Q: What does ML-r2SCAN give for SrMnSiS5 (P-1)?
A: The saturation magnetization is 0.002 T.